Approximate values: calculated results with some random noise added.

In approximate r2SCAN+rVV10 with HSE06 band edges, the conduction band offset (top layer relative to the bottom layer) associated with the BiOCl/Mo$_{0.5}$W$_{0.5}$Se$_2$ vdW heterojunction is about -1.07 eV.
Going by approximate r²SCAN, the solute–vacancy binding energy E$_b$ (E$_b$ > 0 for attraction) for vacancy-mediated Si diffusion on the Cu sublattice in Cu should be about 0.1 eV.
We report the approximate r2SCAN+rVV10 with HSE06 band edges valence band offset (bottom layer relative to the top layer) for the ZrSSe/Mo$_{0.25}$W$_{0.75}$Se$_2$ vdW heterojunction (remark: this method failed a lab check: barrier for holes) as about 0.89 eV.
Approximate r2SCAN+rVV10 with HSE06 band edges puts the valence band offset (bottom layer relative to the top layer) for the WSeTe/PtSeTe vdW heterojunction (remark: this method failed a lab check: barrier for holes) at -0.2 eV.
This section concerns the LaOCl/MoSe$_2$ vdW heterojunction, whose conduction band offset (top layer relative to the bottom layer) in approximate r2SCAN+rVV10 with HSE06 band edges is 1.9 eV.
